Values estimated by a neural network for materials that may not exist (not first-principles results)

[ML-r2SCAN+rVV10] amorphous germanium-tellurium-selenium-sulfur (19 at.% Ge, 25 at.% Te, 35 at.% Se and 21 at.% S) (remark: a learned potential made the glass): formation energy = -0.10 eV/atom
[ML-r2SCAN+rVV10] a-Nb32.9O36.9N30.2 (remark: a learned potential made the glass): formation energy = -2.04 eV/atom
[ML-r2SCAN+rVV10] amorphous titanium-tantalum-oxygen-hydrogen (74 at.% Ti, 7 at.% Ta, 6 at.% O and 13 at.% H, 1.943 g/cc) (remark: a learned potential made the glass): formation energy = -0.31 eV/atom
[ML-r2SCAN+rVV10] a-Si23Al13.7Zr2.3O40.2N20.7 (remark: a learned potential made the glass): formation energy = -2.37 eV/atom